La2CuAu4Ge3 (P-4m2) by ML-r²SCAN => states at Fermi level with spin-orbit coupling 0.366 per eV per atom
Ni-Ir-Mg-Ga compound NiIrMgGa (Pmmm, no. 47) by ML-r²SCAN => states at Fermi level with spin-orbit coupling 0.273 per eV per atom
Mg-Au-Zn compound MgAu3Zn2 (P4/mmm, no. 123) by ML-r²SCAN => states at Fermi level with spin-orbit coupling 0.237 per eV per atom
cadmium tin antimonide CdSnSb2 (P-4m2, no. 115) by ML-r2SCAN+rVV10 => states at Fermi level with spin-orbit coupling 0.0211 per eV per atom